* Fe-Co-B-Hf glass (37 at.% Co, 13 at.% B and 10 at.% Hf, balance Fe): ML-r2SCAN meta-GGA (remark: a learned potential made the glass) formation energy E_f -0.01 eV atom⁻¹
* Ag2CuSi (space group Pmm2), (100) surface: ML-r2SCAN meta-GGA work function φ 4.58 eV